a-Si-Ti-Sc-O-N (cation ratio Si:Ti:Sc = 57:23:20, N/(N+O) = 0.34) / ML-r2SCAN meta-GGA (remark: a learned potential made the glass) / energy of formation -2.39 eV atom⁻¹
amorphous Sb78Mg22 oxide / ML-r2SCAN meta-GGA (remark: a learned potential made the glass) / energy of formation -2.03 eV atom⁻¹
a-Si-Ta-O-N (cation ratio Si:Ta = 63:37, N/(N+O) = 0.29) / ML-r2SCAN meta-GGA (remark: a learned potential made the glass) / energy of formation -2.27 eV atom⁻¹
amorphous silicon titanium oxide (Ti/(Si+Ti) = 0.03) / ML-r2SCAN meta-GGA (remark: a learned potential made the glass) / energy of formation -2.92 eV atom⁻¹
a-Si-Al-O-N (cation ratio Si:Al = 72:28, N/(N+O) = 0.37) / ML-r2SCAN meta-GGA (remark: a learned potential made the glass) / energy of formation -2.18 eV atom⁻¹
a-As–Te–Se–S (30 at.% As, 17 at.% Te, 25 at.% Se and 28 at.% S) / ML-r2SCAN+D3 (remark: a learned potential made the glass) / energy of formation 0.00 eV atom⁻¹
a-Ge–Sb–Te–S (4 at.% Ge, 13 at.% Sb, 33 at.% Te and 50 at.% S) / ML-r2SCAN+D3 (remark: a learned potential made the glass) / energy of formation -0.03 eV atom⁻¹
a-As–Te–S (31 at.% As, 55 at.% Te and 14 at.% S) / ML-r2SCAN+D3 (remark: a learned potential made the glass) / energy of formation 0.08 eV atom⁻¹